Machine-learning estimates, not calculations

According to ML-HSE, S on O's site next to Ti on Hf's site in HfO2 (space group Pca21) has an E<sub>b</sub> for Fermi energy at mid-gap (positive means attraction) of 0.79 eV. At the ML-predicted HSE level, the Sn<sub>Ga</sub>–Cl<sub>i</sub> pair in hexagonal GaN shows an E<sub>b</sub> for (Sn<sub>Ga</sub>-Cl<sub>i</sub>)<sup>+2</sup> formed from Sn<sub>Ga</sub><sup>+1</sup> + Cl<sub>i</sub><sup>+1</sup> (positive means attraction) of -0.61 eV.